Estimates for ideal, clean interfaces

{"compound": "Fm-3m Pt(100) on Fd-3m Fe3O4(100)", "method": "ML-r²SCAN+rVV10", "work of separation [J/m^2]": 3.4}
{"compound": "Os (0001) bonded to wurtzite-structured BeO (10−10)", "method": "ML-r²SCAN+rVV10", "remark": "this method failed a lab check: a work of adhesion's change between two substrates", "work of separation [J/m^2]": 1}